Within ML-r2SCAN+U, Na3CrP3O9N [P-1] is found to have a minimum lattice thermal conductivity κ_min of 1.5 W m-1 K-1.
Na2LiHfUPtSe6 [C2/m] was studied in ML-r2SCAN, where its predicted band gap including spin-orbit coupling equals 0.3 eV.
BeGeN2 [P1] was studied in ML-r2SCAN, where its energy of cohesion equals 5.0 eV atom⁻¹.
Within ML-r2SCAN, Sc2CrPuO8 [Cmmm] is found to have an electron effective mass me* along the c direction of 2.2 m_e.